Properties predicted by machine learning for real and hypothetical materials (not simulated directly).

[ML-PBEsol] Ti2InN [P63/mmc], (0001) surface: surface energy = 1.99 J/m2